Estimated by a model fitted to DFT

| Crystal | Space group | System | Method | Remark | Result |
|---|---|---|---|---|---|
| α-quartz GeO2 | #152 | (P_{Ge}–C_{O}) defect complex | ML-predicted HSE06 | - | complex binding energy for (C_{O}–P_{Ge}) (q = +1) from C_{O} (q = 0) + P_{Ge} (q = +1) (isolated defects minus complex) 0.34 eV |
| bcc Ta | - | vacancy-assisted diffusion of substitutional P on Ta sites | estimated r2SCAN | - | migration barrier 1.09 eV |
| wurtzite ZnO | P63mc | Ag on Zn's site next to Cu on Zn's site | estimated HSE06 | shallow levels aren't counted | (0/-1) charge transition level above the VBM 1.21 eV |
| quartz (SiO2) | #154 | (O_{Si}–C_{O}) defect complex | ML-estimated HSE06 | - | complex binding energy for Fermi energy at the conduction band edge (isolated defects minus complex) -0.85 eV |
| β-Si3N4 | P63/m | Hf on Si's site next to a vacancy of N | ML-HSE06 | - | complex binding energy for (Hf_{Si}–v_{N}) (q = +1) from Hf_{Si} (q = 0) + v_{N} (q = +1) (isolated defects minus complex) 1.27 eV |
| α-Al2O3 | #167 | (Zn_{Al}–Fe_{Al}) defect complex | estimated HSE06 | - | complex binding energy for Fermi energy at the conduction band edge (isolated defects minus complex) -0.78 eV |
| c-BN | - | (F_{i}–v_{N}) defect complex | estimated HSE06 | - | complex binding energy for neutral pair from neutral constituents (isolated defects minus complex) 6.56 eV |
| rutile (TiO2) | - | (Mn_{i}–Lu_{Ti}) defect complex | ML-estimated HSE06 | - | complex binding energy for Fermi level at the host's own trapped hole's level (isolated defects minus complex) 0.16 eV |
| Si | - | (Mn_{i}–v_{Si}) defect complex | ML-HSE06 | - | complex binding energy for (v_{Si}–Mn_{i}) (q = -1) from v_{Si} (q = -1) + Mn_{i} (q = 0) (isolated defects minus complex) 2.93 eV |
| zircon-type ZrSiO4 | - | (v_{Zr}–B_{Si}) defect complex | ML-estimated HSE06 | shallow levels aren't counted | (+1/0) charge transition level above the VBM 0.93 eV |
| beta-Ga2O3 | C2/m | interstitial Ga next to interstitial Ga | ML-HSE06 | shallow levels aren't counted | (+4/+2) charge transition level above the VBM 3.08 eV |
| cubic Y2O3 | #206 | (C_{i}–N_{O}) defect complex | ML-HSE06 | - | complex binding energy for (N_{O}–C_{i}) (q = -3) from N_{O} (q = -1) + C_{i} (q = -2) (isolated defects minus complex) -0.38 eV |
| magnesium oxide (MgO) | - | (H_{i}–Re_{Mg}) defect complex | estimated HSE06 | - | complex binding energy for (Re_{Mg}–H_{i}) (q = -1) from Re_{Mg} (q = 0) + H_{i} (q = -1) (isolated defects minus complex) 1.11 eV |
| m-ZrO2 | - | (C_{O}–Ba_{Zr}) defect complex | ML-predicted HSE06 | - | complex binding energy for neutral pair from neutral constituents (isolated defects minus complex) 4.71 eV |
| ZnS | F-43m | F migration by the vacancy mechanism, zinc-blende, on S's site, paired with a vacancy of S, charge +1 | ML-estimated HSE06 | - | migration barrier 2.51 eV |
| cadmium telluride (CdTe) | - | (Fe_{i}–Sc_{Cd}) defect complex | surrogate HSE06 | - | complex binding energy for (Sc_{Cd}–Fe_{i}) (q = +3) from Sc_{Cd} (q = +1) + Fe_{i} (q = +2) (isolated defects minus complex) -0.51 eV |
| indium phosphide (InP) | - | vacancy-assisted diffusion of substitutional Cl on P sites, q=+3 | ML-estimated r2SCAN | - | migration barrier 2.19 eV |
| gallium arsenide (GaAs) | - | (S_{As}–Mn_{Ga}) defect complex | ML-HSE06 | shallow levels aren't counted | (+1/0) charge transition level above the VBM 0.03 eV |
| zircon-type HfSiO4 | - | (N_{O}–Cu_{Hf}) defect complex | ML-predicted HSE06 | - | complex binding energy for (Cu_{Hf}–N_{O}) (q = -4) from Cu_{Hf} (q = -3) + N_{O} (q = -1) (isolated defects minus complex) -1.15 eV |
| bulk 2H-MoS2 | - | interstitial Ru diffusion, q=0 | ML-predicted r2SCAN | - | migration barrier 1.36 eV |
| monoclinic HfO2 | P21/c | vacancy of Hf next to interstitial Fe | estimated HSE06 | shallow levels aren't counted | (+3/+2) charge transition level above the VBM 0.51 eV |
| aluminum nitride (AlN) | - | (Zr_{Al}–Re_{Al}) defect complex | ML-predicted HSE06 | shallow levels aren't counted | (+1/0) charge transition level above the VBM 3.83 eV |
| bixbyite In2O3 | #206 | (Sr_{In}–Be_{In}) defect complex | estimated HSE06 | shallow levels aren't counted | (0/-1) charge transition level above the VBM 1.52 eV |
| GaP | F-43m | F migration by the vacancy mechanism, zinc-blende, on P's site, paired with a vacancy of P, charge +3 | ML-predicted r2SCAN | - | migration barrier 2.46 eV |
| hafnium zirconium oxide (HfZrO4) | #7 | (Zn_{Hf}–Ti_{Hf}) defect complex, ordered arrangement of the alloy atoms | estimated HSE06 | - | complex binding energy for (Ti_{Hf}–Zn_{Hf}) (q = -4) from Ti_{Hf} (q = -2) + Zn_{Hf} (q = -2) (isolated defects minus complex) -0.44 eV |
| indium gallium zinc oxide (InGaZnO4) | #10 | (Nb_{Zn}–Ge_{Ga}) defect complex, ordered arrangement of the alloy atoms | ML-estimated HSE06 | - | complex binding energy for neutral pair from neutral constituents (isolated defects minus complex) -0.27 eV |
| ceria (CeO2) | - | (Y_{Ce}–Ta_{Ce}) defect complex | ML-HSE06 | shallow levels aren't counted | (0/-1) charge transition level below the CBM 0.19 eV |
| diamond-cubic Ge | Fd-3m | interstitial Mn next to interstitial Na | ML-predicted HSE06 | shallow levels aren't counted | (+2/+1) charge transition level above the VBM 0.39 eV |
| cubic BAs | - | (Si_{B}–Cl_{As}) defect complex | estimated HSE06 | - | complex binding energy for (Cl_{As}–Si_{B}) (q = 0) from Cl_{As} (q = 0) + Si_{B} (q = +1) + e⁻ (isolated defects minus complex) 0.92 eV |
| titanium nitride (TiN) | - | vacancy-assisted diffusion of substitutional Ag on N sites | surrogate r2SCAN | - | migration barrier 3.46 eV |
| gallium nitride (GaN) | - | (O_{i}–Be_{i}) defect complex | ML-estimated HSE06 | - | complex binding energy for (Be_{i}–O_{i}) (q = +2) from Be_{i} (q = +2) + O_{i} (q = 0) (isolated defects minus complex) 0.81 eV |
| C | Fd-3m | interstitial F next to interstitial vanadium (V, which isn't a vacancy) | ML-predicted HSE06 | shallow levels aren't counted | (0/-1) charge transition level above the VBM 4.62 eV |